Estimated by a model fitted to DFT

I4/mcm Ta2Si(101) on R-3m RbTbS2(10-14) was studied in ML-estimated r2SCAN+rVV10 (remark: this method failed a lab check: work of separation), where its separation work equals 1.4 J/m².
WC-type ZrTe(101̄1)/cubic YPd₃(111) was studied in ML-estimated r2SCAN+rVV10, where its separation work equals 2.7 J/m².
Within ML-estimated r2SCAN+rVV10, the Fe(110)/Ta₂O₅(111) interface (remark: this method failed a lab check: a work of adhesion's change between two substrates) is found to have an ideal work of separation (W_sep) of 1.5 J/m².
Within ML-estimated r2SCAN+rVV10, Fm-3m Co2MnAl(100) on Pm-3m FeCo(110) is found to have a separation work of 4.9 J/m².
the Ca(001)/corundum-type Al₂O₃(0001) interface was studied in ML-estimated r2SCAN+rVV10 (remark: this method failed a lab check: a work of adhesion's change between two substrates), where its ideal work of separation (W_sep) equals 1.8 J/m².
tetragonal Hf₃Ge₂(110)/cubic YZn(100) was studied in ML-estimated r2SCAN+rVV10, where its separation work equals 3.3 J/m².
trigonal Mg₃Sb₂(101̄1)/tetragonal LaOF(101) was studied in ML-estimated r2SCAN+rVV10, where its separation work equals 0.8 J/m².
Pm-3n V3Ge(110) on Pm-3m Ni3Si(110) was studied in ML-estimated r2SCAN+rVV10, where its separation work equals 5.6 J/m².
Cmcm Nb2B3(010) on R3m BaTiO3(11-20) was studied in ML-estimated r2SCAN+rVV10 (remark: this method failed a lab check: work of separation), where its separation work equals 2 J/m².
hexagonal Cd(101̄0)/rutile-type IrO₂(101) was studied in ML-estimated r2SCAN+rVV10, where its separation work equals 1.8 J/m².
P42/mnm MoO2(100) on Fm-3m Au(111) was studied in ML-estimated r2SCAN+rVV10, where its separation work equals 0.6 J/m².
Within ML-estimated r2SCAN+rVV10, orthorhombic ZnGeN₂(010)/orthorhombic CaSnO₃(100) is found to have a separation work of 2 J/m².
Within ML-estimated r2SCAN+rVV10, cubic TiIr₃(111)/cubic YH₂(111) is found to have a separation work of 3 J/m².
orthorhombic Nb₃B₄(001)/tetragonal Ni₂B(101) was studied in ML-estimated r2SCAN+rVV10, where its separation work equals 5.1 J/m².
Within ML-estimated r2SCAN+rVV10, Im-3m Mo(110) on R-3 MnTiO3(01-12) (remark: this method failed a lab check: work of separation) is found to have a separation work of 2.2 J/m².
rhombohedral RbHoO₂(0001)/CaFe2O4-type SrY₂O₄(100) was studied in ML-estimated r2SCAN+rVV10, where its separation work equals 1 J/m².
Within ML-estimated r2SCAN+rVV10, CrB-type NiB(010)/rhombohedral InF₃(011̄2) (remark: this method failed a lab check: work of separation) is found to have a separation work of 0.6 J/m².
stannite-type Cu₂CdGeTe₄(110)/rhombohedral KYS₂(101̄4) was studied in ML-estimated r2SCAN+rVV10, where its separation work equals 0.5 J/m².
Within ML-estimated r2SCAN+rVV10, the Ni(001)/W-terminated WC(0001) interface (remark: this method has passed no lab check, and failed one on pairs that react) is found to have an ideal work of separation (W_sep) of 5.7 J/m².
Within ML-estimated r2SCAN+rVV10, TiAl3-type NbGa₃(101)/orthorhombic Hf₃AlN(001) is found to have a separation work of 3.2 J/m².
monoclinic ZrS₃(001)/hexagonal Li₃P(0001) was studied in ML-estimated r2SCAN+rVV10, where its separation work equals 0.4 J/m².
trigonal CaCd₂Sb₂(0001)/cubic Si(100) was studied in ML-estimated r2SCAN+rVV10, where its separation work equals 1.3 J/m².
cubic LaAlO₃(110)/orthorhombic FeP₂(010) was studied in ML-estimated r2SCAN+rVV10, where its separation work equals 1.2 J/m².
Within ML-estimated r2SCAN+rVV10, the La(111)/HfGeO₄(112) interface (remark: this method failed a lab check: a work of adhesion's change between two substrates) is found to have an ideal work of separation (W_sep) of 2.8 J/m².